Surrogate-model predictions

We ran estimated hybrid DFT (HSE06) on a Mg substitutional on Al neighboring a P substitutional on O in α-aluminium oxide and found that its E$_{b}$ ((Mg$_{\mathrm{Al}}$–P$_{\mathrm{O}}$)$^{+6}$ formed from Mg$_{\mathrm{Al}}^{+1}$ + P$_{\mathrm{O}}^{+5}$, positive means attraction) is 2.53 eV.
We ran ML-predicted hybrid DFT (HSE06) on substitutional Hf neighboring interstitial Si in diamond cubic silicon (space group No. 227) and found that its E$_{b}$ (E$_{F}$ = E$_{v}$ + E$_{g}$/2, positive means attraction) is 0.76 eV.
We ran ML-estimated hybrid DFT (HSE06) on B migration by the interstitial mechanism in AlN (space group P63mc) (wurtzite, charge +1) and found that its migration barrier is 1.34 eV.
When a Fe substitutional on W neighboring a Si substitutional on W in 2H-tungsten diselenide is calculated with ML-hybrid DFT (HSE06), the E$_{b}$ ((Fe$_{\mathrm{W}}$–Si$_{\mathrm{W}}$)$^{-1}$ formed from Fe$_{\mathrm{W}}^{0}$ + Si$_{\mathrm{W}}^{-1}$, positive means attraction) is 0.08 eV.
When a Ge substitutional on Si neighboring a Cu interstitial in 4H-silicon carbide is calculated with estimated hybrid DFT (HSE06), the E$_{b}$ (neutral defects, positive means attraction) is 0.05 eV.
When N on B's site next to Sc on B's site in h-BN (space group P63/mmc) is calculated with estimated hybrid DFT (HSE06), the E$_{b}$ ((N$_{\mathrm{B}}$–Sc$_{\mathrm{B}}$)$^{0}$ formed from N$_{\mathrm{B}}^{0}$ + Sc$_{\mathrm{B}}^{0}$, positive means attraction) is 1.02 eV.
We ran estimated hybrid DFT (HSE06) on a Ba substitutional on Hf neighboring a Ni interstitial in monoclinic hafnium dioxide (space group No. 14) (remark: shallow levels aren't counted) and found that its (+1/0) donor level above the valence band is 1.53 eV.
When a Cd substitutional on Ga neighboring a C interstitial in wurtzite gallium(III) nitride is calculated with ML-estimated hybrid DFT (HSE06) (remark: shallow levels aren't counted), the (+1/0) donor level above the valence band is 1.74 eV.
When a Hf substitutional on Ga neighboring a Si substitutional on Ga in ZB gallium(III) arsenide is calculated with ML-hybrid DFT (HSE06), the E$_{b}$ (neutral defects, positive means attraction) is -0.22 eV.
We ran surrogate hybrid DFT (HSE06) on a Fe substitutional on Mg neighboring a N substitutional on O in cubic magnesia (space group No. 225) and found that its E$_{b}$ ((Fe$_{\mathrm{Mg}}$–N$_{\mathrm{O}}$)$^{-1}$ formed from Fe$_{\mathrm{Mg}}^{0}$ + N$_{\mathrm{O}}^{-1}$, positive means attraction) is 0.53 eV.
When C on Ge's site next to Zn on Ge's site in diamond-cubic Ge (space group Fd-3m) is calculated with ML-hybrid DFT (HSE06), the E$_{b}$ (E$_{F}$ = E$_{v}$ + E$_{g}$/2, positive means attraction) is 0.4 eV.
When a B substitutional on Hf neighboring a Co interstitial in monoclinic HZO (space group No. 7) (ordered mixed crystal) is calculated with ML-estimated hybrid DFT (HSE06), the E$_{b}$ (neutral defects, positive means attraction) is 4.56 eV.
We ran estimated hybrid DFT (HSE06) on Sr on Si's site next to Ti on Si's site in Si2N2O (space group Cmc21) (remark: shallow levels aren't counted) and found that its (-2/-3) triple acceptor level above the valence band is 5.87 eV.
We ran ML-predicted hybrid DFT (HSE06) on a Be substitutional on Zr neighboring a Hf substitutional on Zr in monoclinic zirconium oxide (remark: shallow levels aren't counted) and found that its (0/-2) transition level below the conduction band is 3.8 eV.
When a Nb substitutional on Mo neighboring a P substitutional on Mo in molybdenite (molybdenum(IV) sulfide) (space group No. 194) is calculated with surrogate hybrid DFT (HSE06) (remark: shallow levels aren't counted), the (0/-1) acceptor level above the valence band is 0.12 eV.
We ran estimated hybrid DFT (HSE06) on Ga on O's site next to N on O's site in α-quartz SiO2 (space group P3221) (remark: shallow levels aren't counted) and found that its (+4/+3) transition level above the valence band is 0.06 eV.
We ran estimated hybrid DFT (HSE06) on substitutional Te neighboring a H interstitial in diamond (carbon) and found that its E$_{b}$ ((Te$_{\mathrm{C}}$–H$_{\mathrm{i}}$)$^{+1}$ formed from Te$_{\mathrm{C}}^{+1}$ + H$_{\mathrm{i}}^{0}$, positive means attraction) is 2.82 eV.